ML estimates for materials that may not exist (not calculations).

We ran ML-r²SCAN with HSE06 band edges on chlorine substituting for oxygen (Cl(O)) in benitoite-type BaSnSi₃O₉ (remark: further charges may be stable) and found that its acceptor level (0/1-) above Ev is 4.68 eV.

When chromium substituting for gallium (Cr(Ga)) in ordered Ga₀.₂₅Al₀.₇₅As (P4̄3m) is calculated with ML-DD-RSH-CAM (remark: further charges may be stable), the acceptor level (0/1-) above Ev is 0.92 eV.

We ran ML-r²SCAN with HSE06 band edges on the phosphorus vacancy (V(P)) in Zn₂GeHfP₄ (I4̄) (remark: further charges may be stable) and found that its acceptor level (0/1-) above Ev is 0.99 eV.

When V on Zr's site in ZrS2 (P-3m1) is calculated with ML-r²SCAN+rVV10 with HSE06 band edges (remark: further charges may be stable), the acceptor level (0/1-) above Ev is 0.78 eV.